{"formula": "P-43n Ag3PO4(110) on R-3m RbLaS2(10-14)", "xc": "ML-r²SCAN+rVV10 with HSE06 band edges", "valence band offset ΔEv (positive if lower in RbLaS2) [eV]": -0.34}